Compound  Symmetry  System  Functional  Mean κ_lat at 300 K with no phonon–isotope scattering (r2SCAN phonon BTE) [W/mK]
CaBeSn2As4  I-4  -  ML-r²SCAN+rVV10  2.15
Mg2CdZn2Te5  I-4m2  -  ML-DFT-r2SCAN  6.0
GeAsS  P-1  -  ML-r²SCAN+D4  8.4
magnesium tellurite molybdate  P1  temperature: 300  ML-r²SCAN+rVV10  2.91